Output of a DFT surrogate for known or invented materials.

Compound  Symmetry  Theory  CBM effective mass [m_0]
Br2 Cd1 Fe12 H12 N4 O6  Fdd2  ML-r2SCAN+rVV10  8
Ir1 S1 Sb1  Pca2$_{1}$  ML-r²SCAN  0.7
F21 Ge3 In2 Sc3  P$\bar{3}$m1  ML-r²SCAN  2.0
I6 Pb2 Sn1  P$\bar{3}$1m  ML-r2SCAN+rVV10  0.4
C$_{30}$H$_{18}$N$_{4}$O$_{6}$  P1  ML-r2SCAN+rVV10  6
Be9 Ce7 Mg1 N30 Y14  P$\bar{1}$  ML-r²SCAN  9
chalcopyrite BeGeAs$_{2}$  -  ML-r²SCAN  0.3
La2 O3  Pbcn  ML-r²SCAN  1.1
C$_{4}$H$_{5}$N$_{3}$  C2/c  ML-r2SCAN+rVV10  4
Cr1 Fe2 Ga1 O6  Cm  ML-r2SCAN+U  9
C$_{3}$H$_{10}$Cl$_{2}$O$_{3}$  P3  ML-r2SCAN+rVV10  2.3
Ge2 Pb1 Rb2 S6  C2/c  ML-r2SCAN+rVV10, without spin-orbit coupling, over all directions  1.0